Surrogate-model predictions

- quartz (SiO2) [P3_221], Zr dopant on a Si site paired with a P dopant on an O site: estimated HSE binding energy (neutral defects, energy cost of separating the pair) 0.33 eV
- zinc-blende Si0.5Ge0.5, H interstitial paired with a Cu dopant on a Ge site, compositionally ordered alloy: ML-predicted HSE binding energy ((Cu_Ge–H_i)^{-2} formed from Cu_Ge^{-1} + H_i^{-1}, energy cost of separating the pair) 1.08 eV
- HfO2 [Pca21], W on Hf's site next to a vacancy of O: ML-HSE binding energy ((W_Hf–V_O)^{-2} formed from W_Hf^{-2} + V_O^{0}, energy cost of separating the pair) 1.58 eV
- monoclinic ZrO2 [P21/c], Ca on Zr's site next to a vacancy of Zr: estimated HSE (remark: shallow levels aren't counted) (-2/-4) transition level above the valence band 2.21 eV
- diamond-cubic Ge [Fd-3m], interstitial Cl next to interstitial Li: ML-estimated HSE binding energy (neutral defects, energy cost of separating the pair) 0.46 eV
- In2O3 [Ia-3], Si migration by the vacancy mechanism, bixbyite, on O's site, paired with a vacancy of O, charge 0: surrogate r²SCAN migration barrier 2.55 eV
- InP, Mn interstitial paired with a K dopant on an In site: surrogate HSE (remark: shallow levels aren't counted) (+1/0) donor level above the valence band 0.22 eV
- Al2O3 [R-3c], migration of the Ge interstitial, corundum, q = -2: estimated r²SCAN migration barrier 1.67 eV
- AlN, Cl interstitial paired with a Ti dopant on an Al site: estimated HSE binding energy (neutral defects, energy cost of separating the pair) 1.77 eV
- alpha-quartz GeO2, Sr dopant on a Ge site paired with a P dopant on a Ge site: estimated HSE (remark: shallow levels aren't counted) (0/-1) acceptor level above the valence band 2.23 eV
- MgO [Fm-3m], interstitial Be next to interstitial Co: surrogate HSE (remark: shallow levels aren't counted) (+3/+2) triple donor level below the conduction band 2.15 eV
- Si, N interstitial paired with substitutional Ag: estimated HSE binding energy (Fermi level at the conduction band minimum, energy cost of separating the pair) 1.16 eV
- GaN, S dopant on a N site paired with a Mn dopant on a Ga site: ML-HSE binding energy ((Mn_Ga–S_N)^{0} formed from Mn_Ga^{-1} + S_N^{+1}, energy cost of separating the pair) 0.85 eV
- 4H-SiC [P63mc], Cl on C's site next to Pt on Si's site: ML-predicted HSE (remark: shallow levels aren't counted) (+2/+1) double donor level above the valence band 1.09 eV
- C-type Sc2O3, vacancy on the O sublattice paired with a W dopant on a Sc site: surrogate HSE binding energy ((W_Sc–V_O)^{+3} formed from W_Sc^{+1} + V_O^{+2}, energy cost of separating the pair) -0.25 eV
- ZrSiO4 [I4_1/amd], migration of the Ga interstitial, zircon-type, q = +1: surrogate r²SCAN migration barrier 0.23 eV